Estimates, from a fitted model

Columns: ML-estimated Young's modulus [GPa]; ML-estimated room-temperature thermal conductivity [W/m·K]; ML-estimated melting point [kelvin]
Re0.86Fe0.14 is 440 27 2700
RbSb5NClO14 is 80 1.9 1100
MoTaV is 180 48 2400
Nd5Ge1.1Sb1.9 is 80 1.7 1900
Mn2Zn is 150 20 1300
Y4AsClO8 is 140 2.5 2000
HfNbTaTi0.95Zr0.05VC5 is 470 15 3000
Er0.627Tb0.04Yb0.667Lu0.667Si2O7 is 190 4.2 2200
Sr2Ba3Sb6Si2 is 47 0.9 1400
Nb7.7Se5.3 is 140 9 1900
La2.37Co10.63 is 100 15 1500
Ba0.92Ni4Sb6.24Sn5.76 is 110 17 1100
RbNaAl2As2O9 is 76 2.0 1300
In4S3 is 50 1.0 930
Ho2SnC is 130 17 2000
CrCuRh is 210 30 1500
PrC2P2 is 90 10 1400
PTiIr is 280 8 2100
Ti3AlGeN is 260 10 2000
Sc4Al2O9 is 250 11 2400
V3Cu is 200 11 1500
SrCaSmSbO6 is 180 2.3 2300
Ti0.4V0.6C is 480 28 2900
CeSi6 is 140 10 1400
Na2Tm2Sc2TeO10 is 180 2.0 2000
Y0.94Sn0.06 is 65 3.7 1600
Co2O3 is 290 17 1800
Co0.83Pd0.17 is 210 90 1600
Ti0.89Nb0.11C (Fm-3m) is 470 36 3200
CeAl8Fe4 is 190 9 1500
PtC2 is 240 51 1500